Surrogate-model predictions

α-Al2O3 (R-3c, no. 167), C_O–Va_Al complex | ML-predicted HSE06 (remark: shallow levels aren't counted) | trap level Et − Ev (1−/3−) 4.65 eV
3C-SiC, vacancy-mediated Cd diffusion on the Si sublattice, doubly positive | surrogate HSE06 | migration barrier 5.44 eV
zinc-blende ZnTe, Ta_i diffusion, doubly positive | ML-estimated HSE06 | migration barrier 1.63 eV
c-Si, S_Si–Na_i complex | ML-predicted HSE06 (remark: shallow levels aren't counted) | trap depth Ec − Et (2+/1+) 1.05 eV